Output of a DFT surrogate for possibly hypothetical materials.

La8PdSn2 (space group C2/m) by ML-DFT (r2SCAN) → cohesion energy calculated with SO coupling 4.23 eV per atom